# Values estimated by a neural network for known or invented materials

formula; symmetry; functional; result
MnCo3Sn4; R3; ML-DFT (r2SCAN); states at the Fermi level 0.35 per eV per atom
molybdenum triselenide (MoSe3); P6_3/m; ML-r²SCAN shifted to the HSE06 gap; onset of direct absorption at 1 per μm 1.3 eV
Ru2Be2Ga; P2_1/m; ML-DFT (r2SCAN); magnetisation 0.01 T
ScAuSn; P6_3mc; ML-DFT (r2SCAN); Debye temperature of the mean phonon frequency 257 K
Cu2HgFeS4; Pmm2; ML-r²SCAN+rVV10; density 5.5 g/cm³
La4RhAsSb2; P2/m; ML-r²SCAN+rVV10; resistivity times mean free path along best axis 30 ×10⁻¹⁶ Ω m²
C14H12O6S3; Pc; ML-r²SCAN+rVV10; elastic constant (C66) 7 GPa
YRhS3; Pnma; ML-DFT (r2SCAN); electron polaron binding 24 meV